Estimates for ideal, clean interfaces

estimated r2SCAN+rVV10 predicts that cubic TmAu(100) deposited on rhombohedral NaYS2(10-14) (remark: this method failed a lab check: work of separation) has a work of separation of 1.13 J/m².

estimated r2SCAN+rVV10 gives β-MoTe2(001) deposited on monoclinic Co2Al9(101) a work of separation of 1.31 J/m².

estimated r2SCAN+rVV10 predicts that R-3m SrSn2As2(0001) on Fd-3m LuIr2(100) has a work of separation of 1.98 J/m².

estimated r2SCAN+rVV10 gives cubic TiIr3(100) deposited on rhombohedral KDyS2(10-11) (remark: this method failed a lab check: work of separation) a work of separation of 1.59 J/m².

estimated r2SCAN+rVV10 gives CuZn(110) deposited on C54-structured TiSi2(010) (remark: this method has passed no lab check, and failed one on pairs that react) a work of separation of 2.63 J/m².

estimated r2SCAN+rVV10 gives hexagonal Ru(0001) deposited on tetragonal Mo2B(211) a work of separation of 5.45 J/m².

estimated r2SCAN+rVV10 predicts that Al(001) deposited on Ni2B(112) (remark: this method has passed no lab check, and failed one on pairs that react) has a work of separation of 3.84 J/m².

estimated r2SCAN+rVV10 gives P6/mmm BaAg5(11-21) on Cm ScAl3N4(010) [wurtzite (11-20)] (remark: this method failed a lab check: work of separation) a work of separation of 1.22 J/m².

estimated r2SCAN+rVV10 gives cubic CoSi(110) deposited on hexagonal WN(10-12) a work of separation of 4.34 J/m².

estimated r2SCAN+rVV10 predicts that Re(0001) deposited on N-terminated Ti3AlN(111) (remark: this method has passed no lab check, and failed one on pairs that react) has a work of separation of 4.38 J/m².

estimated r2SCAN+rVV10 gives tetragonal Ba3SiO5(110) deposited on hexagonal YCuO2(10-10) a work of separation of 0.99 J/m².

estimated r2SCAN+rVV10 predicts that tetragonal Rb2HgO2(001) deposited on tetragonal AgLaOS(102) has a work of separation of 0.45 J/m².

estimated r2SCAN+rVV10 gives body-centered cubic V(100) deposited on hexagonal TaS2(0001) a work of separation of 3.15 J/m².

estimated r2SCAN+rVV10 gives rhombohedral NiS(02-21) deposited on cubic TaIr3(100) a work of separation of 3.47 J/m².

estimated r2SCAN+rVV10 gives hexagonal Nb2AlC(0001) deposited on tetragonal Mn2Au(110) a work of separation of 3.75 J/m².

estimated r2SCAN+rVV10 gives La(001) deposited on Ta3N5(110) (remark: this method failed its lab check) a work of separation of 2.14 J/m².